La10Mg2Sb3P9 (P-1); ML-r²SCAN; D(EF): 0.111 per eV per atom